Surrogate-model predictions (not simulated directly)

With ML-r2SCAN, we obtain for IrRu on amorphous HfO2 with 2 O/nm² between them (remark: a learned potential made the glass) a W_sep (unrelaxed) of 2.1 J m-2. Calculations on FePt deposited on Ge(110) with ML-r2SCAN with HSE06 band edges (remark: this method failed a lab check) yield a Schottky barrier Φn of 0.6 eV. With ML-r2SCAN with HSE06 band edges, we obtain for TaRh3 deposited on Cd2SeTe(001) (remark: this method failed a lab check) a Schottky barrier Φn of 0.2 eV. Calculations on the (100) surface of In2TcO4(AsO4) (space group I-4m2) with ML-r2SCAN yield a valence band maximum below the vacuum level of 6.7 eV. Calculations on potassium neodymium selenide (KNdSe2) (space group R-3m) with ML-r2SCAN+rVV10 (remark: without LO-TO splitting) yield a highest optical phonon frequency at Γ of 178 cm⁻¹. With an ML model of a learned potential, we obtain for amorphous Sb53La47 oxynitride with 31% N a ρ of 5.6 g cm⁻³. Calculations on barium nickel arsenide (BaNiAs) (space group I4/mcm) with ML-r2SCAN yield a B0 of 61 GPa. Calculations on interstitial Hf in K8Hf3TiTe3S9 (space group P-1) (in the growth that favours it most) with ML-r2SCAN+rVV10 with HSE06 band edges (remark: further charges may be stable) yield an energy of defect formation with the Fermi level at the gap centre of 1.8 eV. With ML-r2SCAN+rVV10, we obtain for a-Sn43Se39Te18 (remark: a learned potential made the glass) an E_form of -0.2 eV/atom. Calculations on a pair of Y_Si and Si_Y antisite defects in O7 Si2 Y2 (space group Fd-3m) (charge: 0) with ML-r2SCAN yield a defect formation energy E_form of a closely spaced antisite pair of 4.4 eV. Calculations on In0.25Ga0.75As0.8125P0.1875/GaAs0.8125Sb0.1875 on GaAs(001) with ML-HSE06 + spin-orbit coupling (remark: this method failed a lab check) yield a conduction band offset Ec(GaAs0.8125Sb0.1875) − Ec(In0.25Ga0.75As0.8125P0.1875) of 0.1 eV. With ML-r2SCAN, we obtain for the (10-10) surface plane of Ta-Ga compound TaGa2 (space group P6/mmm) a γ_surf of 1.2 J m-2. Calculations on V5W4Rh (space group P-1) with ML-r2SCAN yield a plasma frequency of 4.6 eV. Calculations on thallium copper fluoride (TlCuF3) (space group Pnma) with ML-r2SCAN yield an effective mass (holes) of 2.2 m0. Calculations on NiAl(110) on In2O3(0001) (corundum structure) with ML-r2SCAN+rVV10 (remark: this method failed a lab check) yield a separation work of 1.6 J m-2. With ML-r2SCAN, we obtain for radium lanthanum niobium oxide (Ra2LaNbO6) (space group C2/m) an effective mass (holes) of 2.8 m0.